Estimated by a model fitted to DFT

estimated r2SCAN+rVV10 gives Fm-3m Au(111) on Pm-3m ScF3(110) (remark: this method failed a lab check: work of separation) a work of separation of 0.29 J/m2.